compound & symmetry & system & functional & lattice thermal conductivity in 100 nm grains [W/(m K)] \\
\hline
Ho$_2$Cu(SO$_4$)$_2$(WO$_3$)$_2$ & P$\bar{1}$ & temperature: 300 K & ML-r²SCAN & 1.78 \\
NaPb$_2$IO$_6$ & Pa$\bar{3}$ & temperature: 300 K & ML-r²SCAN & 0.82 \\
Ba$_4$TiCu$_4$SiP$_4$O$_{22}$ & P$\bar{1}$ & temperature: 300 K & ML-r²SCAN & 1.34 \\
CdMgS$_2$ & I$\bar{4}$2d & temperature: 300 K & ML-r²SCAN & 3.27 \\
Sr$_2$SnGeS$_4$ & Cm & temperature: 300 K & ML-r²SCAN & 1.31 \\
MgBe$_3$Te$_4$ & P2$_1$ & temperature: 300 K & ML-r²SCAN+rVV10 & 7.1 \\
Cs$_6$Ra$_2$Sn$_3$P$_6$O$_{20}$ & P222$_1$ & temperature: 300 K & ML-r²SCAN & 0.48 \\
Ga7C3N3 & P63mc & at 300 K & ML-r²SCAN & 17.2 \\
ZnSnCr$_4$O$_8$ & R3 & temperature: 300 K & ML-r²SCAN+U & 6.1 \\
Be2CdHgSe4 & I-43m & at 300 K & ML-r²SCAN & 1.79 \\
Ca$_2$TiO(PO$_4$)$_2$ & C2 & temperature: 300 K & ML-r²SCAN & 1.92 \\
As2Se2S & R-3m & at 300 K & ML-r²SCAN+rVV10 & 1.56 \\
NaGaW2O8 & P2/c & at 300 K & ML-r²SCAN & 2.60 \\
barium orthotitanate & P2$_1$/m & temperature: 300 K & ML-r²SCAN & 1.28 \\
Ag$_2$Al$_2$TeS$_3$ & C2 & temperature: 300 K & ML-r²SCAN & 0.65 \\
Cu$_2$Ge(PO$_4$)$_2$ & P1 & temperature: 300 K & ML-r²SCAN & 1.65 \\
tetragonal tantalum oxyphosphate & - & temperature: 300 K & ML-r²SCAN & 7.3 \\
Ba$_2$CdO$_2$Br & R$\bar{3}$m & temperature: 300 K & ML-r²SCAN & 2.05 \\
Ag$_2$In$_2$TeS$_3$ & C2 & temperature: 300 K & ML-r²SCAN & 0.51 \\
PtHf2S6 & C2 & at 300 K & ML-r²SCAN+rVV10 & 4.9 \\
MgNi$_2$BeSe$_4$ & I$\bar{4}$ & temperature: 300 K & ML-r²SCAN+rVV10 & 4.6 \\
PtGe$_2$S$_6$ & P$\bar{1}$ & temperature: 300 K & ML-r²SCAN+rVV10 & 5.9 \\
SrAl$_2$Se$_4$ & R$\bar{3}$m & temperature: 300 K & ML-r²SCAN+rVV10 & 4.6 \\
Bi$_2$Te$_2$O & P2$_1$/m & temperature: 300 K & ML-r²SCAN+rVV10 & 0.72 \\
Cu$_2$(OH)$_3$F & P2$_1$/m & temperature: 300 K & ML-r²SCAN+rVV10 & 4.20 \\
CdRaSe$_2$ & Cm & temperature: 300 K & ML-r²SCAN & 0.61 \\
BaCr(AsO$_4$)$_2$ & C2/m & temperature: 300 K & ML-r²SCAN+U & 2.07 \\
MgNbRuIn & F-43m & at 300 K & ML-r²SCAN & 6.8 \\
KYbSnS$_4$ & P2$_1$ & temperature: 300 K & ML-r²SCAN & 0.82 \\
Zr2O(PO4)2 & Cmce & at 300 K & ML-r²SCAN & 3.81 \\
Mg$_2$MoO$_4$(SeO$_3$) & P2$_1$ & temperature: 300 K & ML-r²SCAN & 1.59 \\
La3Al2MoO9 & P-3m1 & at 300 K & ML-r²SCAN+U & 4.8 \\